Neither calculated nor measured, every value below is a machine-learned model's estimate of what the named method would find. Some random noise has been added.

The short answer is that the ML-estimated r2SCAN+rVV10 separation energy per unit area (after relaxation, impurity kept on the side that minimizes the energy) for Sn (100) on SnO<sub>2</sub> (101) with hydrogen at a coverage of 0.83 ML where the two meet (remark: this method failed a lab check: a work of adhesion's change between two substrates) is about 0.3 J/m^2.
Density functional theory with ML-estimated hybrid DFT (HSE06) puts the attachment energy (one extra neutral interstitial joining a neutral cluster, positive if bound) for the defect in Ge made by adding the F_i defect to a vacancy decorated with two S on adjacent substitutional sites at 1.9 eV.
The ML-estimated hybrid DFT (HSE06) functional places the overall cluster binding energy (all species neutral, positive when more stable than the fully separated parts) for the vacancy-centred BiGa3V cluster in diamond cubic Si at 6.3 eV.
ML-estimated DFT (r2SCAN) best-site segregation energy for the gallium-on-Ge substitution at the buried interface of VRh-covered Ge (100) (remark: an idealized interface): -0.3 eV.
If ML-estimated hybrid DFT (HSE06) is used for F on Se's site next to interstitial Cu in zinc-blende ZnSe (F-43m), the resulting E_bind (positive if bound) for neutral pair from neutral constituents is 0.4 eV.
For a complex of a substitutional platinum atom and a substitutional sulfur atom (Pt_Ge–S_Ge) in diamond-cubic germanium, ML-estimated hybrid DFT (HSE06) gives the binding energy (positive if they attract) (between neutral defects) as 1.50 eV.
